Rough figures, taken from calculations and perturbed at random

{"compound": "rhombohedral LiTaO3", "system": "P atom at an interstitial site, q = +3", "method": "approximate r2SCAN", "migration barrier (within the (0 0 1) plane) [eV]": 3.41}
{"compound": "AlAs", "space_group": "F-43m", "system": "interstitial Zr atoms [+1], zinc-blende, unpaired electrons: 3", "method": "approximate r2SCAN", "remark": "If the spin changes on the way, to 1 unpaired electrons, the barrier in r2SCAN could be as low as 1.82 eV", "hopping barrier for long-range diffusion (in all three dimensions) [eV]": 2.69}
{"compound": "ZrSiO4", "system": "+4 state of Hf_int, zircon-type", "method": "approximate r2SCAN", "migration barrier (along [0 0 1]) [eV]": 1.3}
{"compound": "Y2O3", "system": "Mg_Y + V_Y complex in charge state -4, bixbyite", "method": "approximate r2SCAN", "remark": "The guest and the vacancy have formal charges of one sign, so they may repel, and be kept together only by the definition", "energy barrier for diffusion (excluding formation) (in all three dimensions) [eV]": 2}
{"compound": "zinc-blende ZnS", "system": "Pd in interstitial configuration in the 0 charge state", "method": "approximate r2SCAN", "long-range migration barrier (in all three dimensions) [eV]": 0.79}
{"compound": "TaN", "space_group": "P-6m2", "system": "He_int, WC-type", "method": "approximate r2SCAN", "rate-limiting migration barrier (along [0 0 1]) [eV]": 0.81}
{"compound": "GaN", "space_group": "P63mc", "system": "interstitial Ti diffusion, wurtzite, charge +3, unpaired electrons: 1", "method": "approximate r2SCAN", "hopping barrier for long-range diffusion (within the (0 0 1) plane) [eV]": 2.2}
{"compound": "Si3N4", "space_group": "P63/m", "system": "C_N–V_N pair in the 0 charge state, β-phase", "method": "approximate r2SCAN", "remark": "In r2SCAN a form with the empty site further from the guest, or the host further rearranged, lies up to 0.4 eV below the lowest compact form; The program warned of excitonic_instability at the lowest form or on the highest hop, so an electronic state may not be the lowest; At the highest saddle the closed shell isn't the lowest electronic state", "migration barrier (at least along [0 0 1]) [eV]": 4.84}
{"compound": "bulk 2H-MoS2", "system": "0 state of Se_S with a neighbouring V_S", "method": "approximate r2SCAN", "remark": "At the highest saddle the closed shell isn't the lowest electronic state; If the spin changes on the way, to 2 unpaired electrons, the barrier in r2SCAN could be as low as 2.49 eV; If the spin changes on the way, to 2 unpaired electrons, the barrier in HSE06 could be as low as 2.41 eV", "migration barrier (within the (0 0 1) plane) [eV]": 3.31}
{"compound": "Cu2O", "space_group": "Pn-3m", "system": "migration of interstitial Pd, cuprite, charge 0", "method": "approximate r2SCAN", "migration energy (in all three dimensions) [eV]": 0.65}
{"compound": "InGaAs2", "space_group": "P-4m2", "system": "Pt migration by the interstitial mechanism, ordered zinc-blende, charge +1, unpaired electrons: 1", "method": "approximate r2SCAN", "remark": "The search reached its limit of time before it had tried every likely hop, so a lower path is likelier than usual", "migration barrier (at least along [1 -1 0]) [eV]": 0.54}
{"compound": "rhombohedral YOF", "system": "interstitially diffusing Zn with charge +2", "method": "approximate r2SCAN", "migration barrier (within the (0 0 1) plane) [eV]": 2.98}
{"compound": "LaAlO3", "system": "S interstitial in charge state +2, rhombohedral", "method": "approximate HSE06", "rate-limiting migration barrier (along [1 2 -1]) [eV]": 1.31}
{"compound": "tetragonal SrTiO3", "system": "interstitial C atom carrying total charge +4", "method": "approximate HSE06", "energy barrier for diffusion (excluding formation) (in all three dimensions) [eV]": 2.31}
{"compound": "HfO2", "system": "Ti interstitial in charge state +4, polar orthorhombic", "method": "approximate r2SCAN", "diffusion barrier (along [0 0 1]) [eV]": 3}
{"compound": "SiC", "space_group": "F-43m", "system": "+2 state of vacancy-mediated O_C (V_C partner), 3C", "method": "approximate r2SCAN", "migration barrier (in all three dimensions) [eV]": 5.09}